{"compound": "Bi2InSe4Cl (10-1)", "space_group": "C2/m", "system": "from the bulk band edges", "method": "ML-HSE06", "IP [eV]": 6.33}